{"compound": "Al₂O₃(100) [C2/m]/BaB₂Se₆(001) [Cmce] interface", "method": "ML-r²SCAN+rVV10 with HSE06 band edges", "electron barrier from BaB₂Se₆ into Al₂O₃ [eV]": 2.15}
{"compound": "HfAgGa", "space_group": "P6₃/mmc, hexagonal", "method": "ML-DFT (r2SCAN)", "average interband contribution to Im(ε) in the 800–2500 nm range": 21.6}